Estimated by a model fitted to DFT

{"formula": "Pm-3m HfRu(110) on Pnnm Pd2B(110)", "xc": "estimated r2SCAN+rVV10", "work of separation per unit area [J m⁻²]": 3.6}